Learned estimates of DFT results for real and hypothetical materials (not calculations):

Calculations on amorphous tin zinc gallium indium oxide (Zn/(Sn+Zn+Ga+In) = 0.29, Ga/(Sn+Zn+Ga+In) = 0.08, In/(Sn+Zn+Ga+In) = 0.07) with ML-r²SCAN (remark: a learned potential made the glass) yield a static dielectric constant of 14.5.
Calculations on amorphous B45Si29Al26 oxynitride with 36% N with ML-r²SCAN (remark: a learned potential made the glass) yield a static dielectric constant of 5.79.
With ML-r²SCAN, we obtain for amorphous B58C42 oxynitride with 41% N (remark: a learned potential made the glass) a static dielectric constant of 5.22.
Calculations on amorphous tin aluminum gallium oxide (Al/(Sn+Al+Ga) = 0.36, Ga/(Sn+Al+Ga) = 0.18) with ML-r²SCAN (remark: a learned potential made the glass) yield a static dielectric constant of 12.2.